Calculated results with some random noise added

{"compound": "GeO2", "space_group": "P42/mnm", "system": "La migration by the vacancy mechanism, rutile, on Ge's site, paired with a vacancy of Ge, charge -5", "method": "approximate r²SCAN", "migration barrier (along [0 0 1]) [eV]": 2.51}
{"compound": "θ-aluminum(III) oxide", "system": "vacancy-mediated C diffusion on the O sublattice, net charge 0", "method": "approximate r²SCAN", "remark": "r2SCAN's barrier changed by +0.39 eV from the smaller supercell to the larger, so it may not be converged in the cell's size", "migration barrier (along [0 1 0]) [eV]": 3.32}
{"compound": "BN", "space_group": "P63/mmc", "system": "P migration by the vacancy mechanism, hexagonal, on N's site, paired with a vacancy of N, charge +1", "method": "approximate HSE", "migration barrier (within the (0 0 1) plane) [eV]": 5.95}